Learned estimates of DFT results for known or invented materials

Q: What does ML-r²SCAN+rVV10 with HSE06 band edges give for C15 HfMo2(100)/cubic calcium sulfide (100) (remark: this method failed a lab check)?
A: The Schottky barrier Φn is 0.5 eV.

Task: estimate the ML-r²SCAN+rVV10 with HSE06 band edges result for orthorhombic titanium monosilicide (210)/tetragonal scandium vanadate (110) (remark: this method failed a lab check).
Answer: Schottky barrier Φn 0.4 eV

Q: What does ML-r²SCAN+rVV10 with HSE06 band edges give for cubic HfRu(110)/orthorhombic Y3TaO7(010), lattice match 2 (remark: this method failed a lab check)?
A: The Schottky barrier Φn is 1.3 eV.

Task: estimate the ML-r²SCAN+rVV10 with HSE06 band edges result for fcc rhodium(110)/trigonal zirconium diselenide (0001) (remark: this method failed a lab check).
Answer: Schottky barrier Φn 0.2 eV

Task: estimate the ML-r²SCAN+rVV10 with HSE06 band edges result for P-3m1 Co2AlSi2(0001) on Pbca HfO2(011) (remark: this method failed a lab check).
Answer: Schottky barrier Φn 1.9 eV

Q: What does ML-r²SCAN+rVV10 with HSE06 band edges give for P21/m Ir4Si5(001) on Fm-3m RbI(100) (remark: this method failed a lab check)?
A: The Schottky barrier Φn is 2.0 eV.

Q: What does ML-r²SCAN+rVV10 with HSE06 band edges give for cubic titanium nitride (100)/orthorhombic silver metagermanate (001) (remark: this method failed a lab check)?
A: The Schottky barrier Φn is 0.0 eV.

Q: What does ML-r²SCAN+rVV10 with HSE06 band edges give for I4/mcm Cr5B3(001) on P63/mmc MoS2(0001) (remark: this method failed a lab check)?
A: The Schottky barrier Φn is 0.7 eV.

Q: What does ML-r²SCAN+rVV10 with HSE06 band edges give for fcc copper(111)/orthorhombic indium monosulfide (100) (remark: this method failed a lab check)?
A: The Schottky barrier Φn is 0.1 eV.

Q: What does ML-r²SCAN+rVV10 with HSE06 band edges give for cubic LaMg(110)/cubic barium fluoride (110), lattice match 3 (remark: this method failed a lab check)?
A: The Schottky barrier Φn is 1.3 eV.

Task: estimate the ML-r²SCAN+rVV10 with HSE06 band edges result for monoclinic niobium ditelluride (20-1)/trigonal GST(0001) (remark: this method failed a lab check).
Answer: Schottky barrier Φn 0.4 eV

Task: estimate the ML-r²SCAN+rVV10 with HSE06 band edges result for Pm-3m FeCo(110) on P42/mnm ZnF2(100), fit 3 (remark: this method failed a lab check).
Answer: Schottky barrier Φn 1.8 eV